Estimated by a model fitted to DFT

SiC in F-43m, interstitial chromium diffusion, 3C, charge 0 / ML-estimated r2SCAN / hopping barrier for long-range diffusion: 3.21 eV
molybdenite (MoS2) in P63/mmc, interstitial Fe next to interstitial O / estimated HSE06 / binding energy with the Fermi level at the conduction band's bottom: 0.22 eV
monoclinic ZrO2, Li substituting for Zr as a nearest neighbour of the Li_i defect / ML-HSE06 / equilibrium binding energy at the host's own trapped hole's level: 0.28 eV
α-Al2O3, Ni atom at an interstitial site beside substitutional Lu on the Al sublattice / estimated HSE06 / reaction energy gain for Lu_Al(0) + Ni_i(-1) + e⁻ → Lu_Al–Ni_i(-2): 0.81 eV
zinc-blende GaAs in F-43m, complex of Cl in place of one As atom and a Cl_As substitution / ML-predicted HSE06 / binding energy (positive if they attract) (Cl_As(+2) + Cl_As(+2) → Cl_As–Cl_As(+4)): -0.9 eV
β-Ga2O3 in C2/m, one Cu atom in an interstitial position and one Al atom in place of a host Ga atom on neighbouring sites / ML-HSE06 / neutral complex dissociation energy: 0.04 eV
La2O3 in P-3m1, Te_O-V_O pair carrying total charge +2, hexagonal / ML-predicted r2SCAN / kinetic barrier to long-range diffusion: 2.18 eV
diamond (C), B_C-Se_C complex / surrogate HSE06 / binding energy when E_F lies at the valence band's top: 2.94 eV
rock-salt MgO, Li on Mg's site next to interstitial F / surrogate HSE06 (remark: shallow levels aren't counted) / transition level below conduction band (+1/0): 6.32 eV
rutile GeO2, first-neighbour pair formed by Sr substituting for Ge and the C-on-Ge substitution / estimated HSE06 (remark: shallow levels aren't counted) / thermodynamic charge transition level (+1/0) from the valence band: 0.56 eV
silicon, complex of Al replacing a Si atom and Au replacing a Si atom / ML-predicted HSE06 (remark: shallow levels aren't counted) / ε(0/-1) referenced to the valence band edge: 0.61 eV
zinc-blende GaP, C substituting for P paired with Ca in place of one Ga atom / ML-HSE06 / binding energy (positive if they attract) (C_P(-1) + Ca_Ga(-1) + h⁺ → C_P–Ca_Ga(-1)): 0.22 eV
anatase TiO2 in I41/amd, vacancy on the O sublattice directly beside the Re_Ti substitutional defect / ML-predicted HSE06 / binding energy at E_F = the conduction band's bottom: 0.17 eV
InGaZnO4 in P2/m, complex of substitutional Na on the Zn site and the Be_In substitutional defect at nearest-neighbour separation, an ordered alloy / ML-HSE06 / pair binding energy at total charge +1: 1.08 eV
polar orthorhombic HfO2, Cu on the Hf site next to a F atom occupying an O site / ML-estimated HSE06 (remark: shallow levels aren't counted) / -2/-4 ionization level above the VBM: 5.78 eV
beta-Si3N4 in P63/m, As on Si's site next to P on Si's site / ML-predicted HSE06 / complex binding energy with E_F at mid-gap: -0.05 eV